Output of a DFT surrogate (not first-principles results)

## film of monoclinic ZrTe3(001) on rhombohedral In5Cl9(11-20)
ML-r2SCAN+rVV10 with HSE06 band edges results
remark: this method failed a lab check
electron barrier: 1.59 eV

## Im-3m Ta(110) on I-42m Cu2CdSiTe4(110)
ML-r2SCAN+rVV10 with HSE06 band edges results
remark: this method failed a lab check
electron barrier: 0.59 eV

## film of orthorhombic BaPd(010) on orthorhombic BaPdS2(110)
ML-r2SCAN+rVV10 with HSE06 band edges results
remark: this method failed a lab check
electron barrier: -0.10 eV

## film of cubic ScSb(100) on tetragonal Ca4Sb2O(001)
ML-r2SCAN+rVV10 with HSE06 band edges results
remark: this method failed a lab check
electron barrier: 0.88 eV

## film of cubic ScS(100) on cubic ZrCoBi(110)
ML-r2SCAN+rVV10 with HSE06 band edges results
remark: this method failed a lab check
electron barrier: 0.63 eV

## film of orthorhombic NiGe(001) on cubic SrTiO3(100)
ML-r2SCAN+rVV10 with HSE06 band edges results
remark: this method failed a lab check
electron barrier: 0.26 eV

## Fd-3m SrPd2(100) on Fm-3m CaS(100), fit 2
ML-r2SCAN+rVV10 with HSE06 band edges results
remark: this method failed a lab check
electron barrier: 0.83 eV

## I4/mmm NbGa3(001) on I-42d ZnSiAs2(100), fit 2
ML-r2SCAN+rVV10 with HSE06 band edges results
remark: this method failed a lab check
electron barrier: 1.18 eV

## film of tetragonal ZrSiSe(001) on trigonal Te(10-10)
ML-r2SCAN+rVV10 with HSE06 band edges results
remark: this method failed a lab check
electron barrier: 0.43 eV

## P-6m2 NbN(10-10) on 6H SiC(10-10)
ML-r2SCAN+rVV10 with HSE06 band edges results
remark: this method failed a lab check
electron barrier: 1.31 eV

## film of hexagonal Ti(0001) on orthorhombic OsSb2(110), lattice match 3
ML-r2SCAN+rVV10 with HSE06 band edges results
remark: this method failed a lab check
electron barrier: 0.08 eV

## P63/mmc Sm(0001) on P42/mnm SnO2(110)
ML-r2SCAN+rVV10 with HSE06 band edges results
remark: this method failed a lab check; 4f levels left out
electron barrier: -0.69 eV